Calculated results with some random noise added

## alpha-Al2O3, Si-on-Al substitution adjacent to the Y-on-Al substitution
approximate HSE06 results
charge transition level (+1/-1) below the conduction band minimum: 1.39 eV

## baddeleyite-type HfO2, nearest-neighbor pair of Y substituting for Hf and a Nb atom occupying a Hf site
approximate HSE06 results
+1/0 level below the conduction band minimum: 5.44 eV

## C-type Y2O3, Hf on Y's site
approximate HSE06 results
CBM-referenced depth of ε(+1/0): 0.22 eV

## monoclinic ZrO2 (P21/c), nearest-neighbor pair of lanthanum substituting for zirconium and fluorine substituting for oxygen
approximate HSE06 results
remark: the host may rearrange around F_O–La_Zr(+2)
charge transition level (+2/+1) below the conduction band minimum: 5.13 eV

## 4H-SiC, N-on-C substitution and S at a site normally held by C side by side
approximate HSE06 results
remark: at or just beyond a band edge in HSE06
0/-1 level below the conduction band minimum: -0.43 eV